# Machine-learning estimates for materials that may not exist (not first-principles results)

[ML-r2SCAN meta-GGA] strontium copper germanide Sr2CuGe3 (space group No. 69): states at the Fermi level = 0.15 per eV per atom
[ML-r²SCAN+rVV10] La4GeBi3Sb3As (space group P4/nmm): states at the Fermi level = 0.35 per eV per atom
[ML-r2SCAN meta-GGA] V2RuGe6 (space group C222): states at the Fermi level = 0.15 per eV per atom
[ML-r2SCAN meta-GGA] Sr7Sc8In7Sn14As3W (space group No. 6): states at the Fermi level = 0.30 per eV per atom
[ML-r2SCAN meta-GGA] Ca-Ag-Ga compound Ca2AgGa2 (space group No. 88): states at the Fermi level = 0.54 per eV per atom
[ML-r2SCAN meta-GGA] Pr-Ca-Hf-Ta compound PrCaHfTa (space group No. 216): states at the Fermi level = 1.1 per eV per atom
[ML-r2SCAN meta-GGA] palladium thallium selenide PdTlSe (space group No. 198): states at the Fermi level = 0.41 per eV per atom
[ML-r2SCAN meta-GGA] iridium copper germanide Ir2CuGe (space group No. 25): states at the Fermi level = 0.43 per eV per atom
[ML-r2SCAN meta-GGA] Sc4Mg3Pd (space group P4/mmm): states at the Fermi level = 0.7 per eV per atom
[ML-r2SCAN meta-GGA] La8Al24Zn3Pd4Au (space group No. 38): states at the Fermi level = 0.31 per eV per atom
[ML-r2SCAN meta-GGA] La-Ag-In compound La3Ag4In4 (space group No. 71): states at the Fermi level = 0.69 per eV per atom
[ML-r2SCAN meta-GGA] calcium nickel zinc arsenide Ca2Ni3ZnAs4 (space group No. 115): states at the Fermi level = 0.35 per eV per atom
[ML-r2SCAN meta-GGA] Rh-Ga compound Rh2Ga9 (space group No. 7): states at the Fermi level = 0.21 per eV per atom
[ML-r2SCAN meta-GGA] Cu-Pd-Au compound CuPd15Au4 (space group No. 123): states at the Fermi level = 1.1 per eV per atom
[ML-r2SCAN meta-GGA] manganese sulfide Mn5S8 (space group No. 12): states at the Fermi level = 0.27 per eV per atom
[ML-r2SCAN meta-GGA] Ni-Au-Zn compound Ni4AuZn5 (space group No. 156): states at the Fermi level = 0.44 per eV per atom
[ML-r²SCAN+rVV10] Ba-Li-Bi-Pt compound Ba6Li3Bi3Pt4 (space group No. 12): states at the Fermi level = 0.33 per eV per atom
[ML-r2SCAN meta-GGA] Al3PtAu6 (space group R-3m): states at the Fermi level = 0.28 per eV per atom
[ML-r2SCAN meta-GGA] Zn-Ga compound ZnGa8 (space group No. 139): states at the Fermi level = 0.35 per eV per atom
[ML-r2SCAN meta-GGA] Ca3Nd2Mn9Sn6B2 (space group No. 194): states at the Fermi level = 0.44 per eV per atom
[ML-r2SCAN meta-GGA] Sc-Pd-Ag-Co compound Sc4Pd2AgCo (space group No. 166): states at the Fermi level = 0.56 per eV per atom
[ML-r2SCAN meta-GGA] Ca-Co-Ag-In compound CaCo2AgIn4 (space group No. 139): states at the Fermi level = 0.40 per eV per atom
[ML-r2SCAN meta-GGA] Ti2BSi2 (space group P4/mbm): states at the Fermi level = 0.37 per eV per atom
[ML-r2SCAN meta-GGA] Sc-Zr-Pd compound ScZr4Pd5 (space group No. 123): states at the Fermi level = 0.9 per eV per atom
[ML-r2SCAN meta-GGA] calcium platinum germanide Ca2Pt6Ge3 (space group No. 189): states at the Fermi level = 0.38 per eV per atom
[ML-r²SCAN+rVV10] cerium yttrium scandium selenide CeY2ScSe2 (space group No. 129): states at the Fermi level = 0.64 per eV per atom
[ML-r2SCAN meta-GGA] La-Mg-Ir-Pd compound La3Mg3IrPd2 (space group No. 189): states at the Fermi level = 0.70 per eV per atom
[ML-r2SCAN meta-GGA] SrZn2GeSi (space group No. 119): states at the Fermi level = 0.19 per eV per atom
[ML-r2SCAN meta-GGA] Sc-V compound ScV12 (space group No. 139): states at the Fermi level = 1.2 per eV per atom
[ML-r2SCAN meta-GGA] Nb2AgC (space group P-3m1): states at the Fermi level = 0.50 per eV per atom
[ML-r2SCAN meta-GGA] Co-Zr-In compound CoZr2In3 (space group No. 65): states at the Fermi level = 0.43 per eV per atom
[ML-r2SCAN meta-GGA] CaMgMn4Zn3C3 (space group No. 26): states at the Fermi level = 0.32 per eV per atom